Estimates, from a fitted model

Columns: ML-estimated Vickers hardness [gigapascals]; ML-estimated enthalpy of formation [eV/atom]
Bi1.37Sb0.55Rh0.1Co0.9 = 3.6 -0.02
vanadium iron cobalt germanide VFeCoGe = 7.8 -0.31
V-Fe compound V7Fe6 = 6.3 -0.16
ZrMoTaTiVC5 (Fm-3m) = 28 -0.69
V1.77Ge2.23 = 6.6 -0.26
hafnium niobium boride Hf0.37Nb0.63B2 = 22 -0.86
Pr6In5Pd12 = 3.7 -0.79
chromium aluminum oxide Cr2AlO2 = 10 -1.92
Sb0.5As1.5 = 1.5 -0.03
Mn3CuSn2 = 3.5 -0.07
Pd-Al-Fe-Cr compound Pd0.4Al0.016Fe0.384Cr0.2 = 3.0 -0.10
Na2Ir0.95Nb0.05O3 = 5.6 -1.49
Dy-Au-Cd compound Dy4AuCd = 2.5 -0.49
lutetium nickel sulfide Lu7Ni2S2 = 4.9 -0.97
Cs2Sn(AsSe3)2 = 0.70 -0.65
Ga(FeB)2 = 9 -0.28